At the ML-r2SCAN+rVV10 with HSE06 band edges level, La on Ba's site in Ba2SeS (R-3m) (in the growth that favours it most) (remark: further charges may be stable) shows a defect formation energy E^f for a mid-gap Fermi level of -1.04 eV. According to an ML model of the study of a defect (r2SCAN, against HSE06's band edges), the hydrogen interstitial in In₂Ga₂AsP₃ (Ama2, no. 40) (remark: further charges may be stable) has an E_form (mid-gap Fermi level, growth conditions favoring the defect) of 1.74 eV. At the ML-r2SCAN+rVV10 with HSE06 band edges level, an antimony vacancy in InSb₂Se₄Cl (C2/m, no. 12) (growth conditions giving the lowest defect formation energy) (remark: further charges may be stable) shows a defect formation energy E^f for a mid-gap Fermi level of 0.90 eV. At the ML-r2SCAN with HSE06 band edges level, a bismuth vacancy in Y₈CoNi₈Bi₇ (F-43m, no. 216) (growth conditions giving the lowest defect formation energy) (remark: further charges may be stable) shows a defect formation energy E^f for a mid-gap Fermi level of 3.42 eV. At the ML model of the study of a defect (r2SCAN, against HSE06's band edges) level, interstitial H in Hg3CdSe4 (Pmn21) (remark: further charges may be stable) shows an E_form (mid-gap Fermi level, growth conditions favoring the defect) of 0.65 eV. According to ML-r2SCAN with HSE06 band edges, a tungsten-on-barium antisite in Ba₃Hf₂SnW₃O₁₈ (R3, no. 146) (growth conditions giving the lowest defect formation energy) (remark: further charges may be stable) has a defect formation energy E^f for a mid-gap Fermi level of 1.01 eV. According to an ML model of the study of a defect (r2SCAN, against HSE06's band edges, with one trapped carrier's self-interaction removed), an iron substitutional on zinc in Er₂ZnS₄ (Pnma, no. 62) (remark: further charges may be stable) has an E_form (mid-gap Fermi level, growth conditions favoring the defect) of 0.12 eV. At the ML-r2SCAN+rVV10 with HSE06 band edges level, a selenium-on-tellurium antisite in Bi₂Se₂Te (Pnma, no. 62) (growth conditions giving the lowest defect formation energy) (remark: further charges may be stable) shows a defect formation energy E^f for a mid-gap Fermi level of 0.04 eV. According to ML-r2SCAN with HSE06 band edges, an yttrium substitutional on rubidium in RbWOBr₄ (C2, no. 5) (growth conditions giving the lowest defect formation energy) (remark: further charges may be stable) has a defect formation energy E^f for a mid-gap Fermi level of 1.96 eV. At the ML model of the study of a defect (r2SCAN+rVV10, against HSE06's band edges) level, the aluminum interstitial in Sc₄As₂Se₃ (P-3m1, no. 164) (remark: further charges may be stable) shows an E_form (mid-gap Fermi level, growth conditions favoring the defect) of 0.37 eV. At the ML model of the study of a defect (r2SCAN, against HSE06's band edges) level, Pd on S's site in InS (Pnnm) (remark: further charges may be stable) shows an E_form (mid-gap Fermi level, growth conditions favoring the defect) of 1.53 eV. At the ML model of the study of a defect (r2SCAN+rVV10, against HSE06's band edges) level, a platinum substitutional on silver in Ag₃Ge₅P₆ (I-43m, no. 217) (remark: further charges may be stable) shows an E_form (mid-gap Fermi level, growth conditions favoring the defect) of 1.25 eV. According to an ML model of the study of a defect (r2SCAN, against HSE06's band edges), the sodium interstitial in magnesium selenide (MgSe) (P6₃mc, no. 186) (remark: further charges may be stable) has an E_form (mid-gap Fermi level, growth conditions favoring the defect) of -0.19 eV. At the ML-r2SCAN+rVV10 with HSE06 band edges level, a lead substitutional on bismuth in cesium bismuth bromide (Cs₃Bi₂Br₉) (P-3m1, no. 164) (growth conditions giving the lowest defect formation energy) (remark: further charges may be stable) shows a defect formation energy E^f for a mid-gap Fermi level of 0.24 eV. According to an ML model of the study of a defect (r2SCAN, against HSE06's band edges), a copper substitutional on titanium in strontium orthotitanate (Sr₂TiO₄) (I4/mmm, no. 139) (remark: further charges may be stable) has an E_form (mid-gap Fermi level, growth conditions favoring the defect) of 0.52 eV. According to ML-r2SCAN with HSE06 band edges, a niobium vacancy in NbCoGe (F-43m, no. 216) (growth conditions giving the lowest defect formation energy) (remark: further charges may be stable) has a defect formation energy E^f for a mid-gap Fermi level of 2.77 eV. At the ML-r2SCAN with HSE06 band edges level, a nickel substitutional on mercury in HgBeTe₂ (Pna2₁, no. 33) (growth conditions giving the lowest defect formation energy) (remark: further charges may be stable) shows a defect formation energy E^f for a mid-gap Fermi level of 0.76 eV. At the ML-r2SCAN with HSE06 band edges level, Sn on Bi's site in Ba2BiSbO6 (C2/m) (in the growth that favours it most) (remark: further charges may be stable) shows a defect formation energy E^f for a mid-gap Fermi level of 0.29 eV. At the ML-r2SCAN+rVV10 with HSE06 band edges level, Mg on In's site in BiInS3 (Pnma) (in the growth that favours it most) (remark: further charges may be stable) shows a defect formation energy E^f for a mid-gap Fermi level of 0.41 eV. At the ML-r2SCAN with HSE06 band edges level, a magnesium substitutional on sodium in NaGd(SO₄)₂ (P2₁/m, no. 11) (growth conditions giving the lowest defect formation energy) (remark: further charges may be stable) shows a defect formation energy E^f for a mid-gap Fermi level of 1.26 eV. At the ML-r2SCAN with HSE06 band edges level, the hydrogen interstitial in ScNiSb (F-43m, no. 216) (growth conditions giving the lowest defect formation energy) (remark: further charges may be stable) shows a defect formation energy E^f for a mid-gap Fermi level of 1.62 eV. According to an ML model of the study of a defect (r2SCAN, against HSE06's band edges), the fluorine interstitial in yttrium sulfide (Y₂S₃) (Fddd, no. 70) (remark: further charges may be stable) has an E_form (mid-gap Fermi level, growth conditions favoring the defect) of 1.20 eV. At the ML-r2SCAN+rVV10 with HSE06 band edges level, an indium vacancy in Al₉InGa₄Sb₈P₆ (R3m, no. 160) (growth conditions giving the lowest defect formation energy) (remark: further charges may be stable) shows a defect formation energy E^f for a mid-gap Fermi level of 1.93 eV. At the ML-r2SCAN with HSE06 band edges level, a boron substitutional on oxygen in magnesium metasilicate (MgSiO₃) (C2/c, no. 15) (growth conditions giving the lowest defect formation energy) (remark: further charges may be stable) shows a defect formation energy E^f for a mid-gap Fermi level of 4.31 eV. At the ML-r2SCAN+rVV10 with HSE06 band edges level, a lithium substitutional on zinc in ordered Mg₀.₅Zn₀.₅Se (Pmn2₁, no. 31) (growth conditions giving the lowest defect formation energy) (remark: further charges may be stable) shows a defect formation energy E^f for a mid-gap Fermi level of 0.03 eV. According to ML-r2SCAN with HSE06 band edges, a palladium substitutional on hafnium in Bi₆HfO₈(PO₄)₂ (C2, no. 5) (growth conditions giving the lowest defect formation energy) (remark: further charges may be stable) has a defect formation energy E^f for a mid-gap Fermi level of 0.72 eV. At the ML-r2SCAN with HSE06 band edges level, the oxygen self-interstitial in Hf₃SiO₈ (I-42m, no. 121) (growth conditions giving the lowest defect formation energy) (remark: further charges may be stable) shows a defect formation energy E^f for a mid-gap Fermi level of 2.08 eV. At the ML-r2SCAN with HSE06 band edges level, the hydrogen interstitial in NdTeF (P4/nmm, no. 129) (growth conditions giving the lowest defect formation energy) (remark: further charges may be stable) shows a defect formation energy E^f for a mid-gap Fermi level of 1.70 eV. At the ML-r2SCAN with HSE06 band edges level, interstitial O in Al2H18WC9O11 (Cm) (in the growth that favours it most) (remark: further charges may be stable) shows a defect formation energy E^f for a mid-gap Fermi level of 1.90 eV. According to ML-r2SCAN with HSE06 band edges, O vacancy in LiPdRhO4 (Imma) (in the growth that favours it most) (remark: further charges may be stable) has a defect formation energy E^f for a mid-gap Fermi level of 1.38 eV. At the ML-r2SCAN with HSE06 band edges level, interstitial H in Mg2SiO4 (Imma) (in the growth that favours it most) (remark: further charges may be stable) shows a defect formation energy E^f for a mid-gap Fermi level of 1.78 eV. At the ML-r2SCAN+rVV10 with HSE06 band edges level, a zinc substitutional on indium in AgMg₂InSe₄ (I-42m, no. 121) (growth conditions giving the lowest defect formation energy) (remark: further charges may be stable) shows a defect formation energy E^f for a mid-gap Fermi level of 0.56 eV.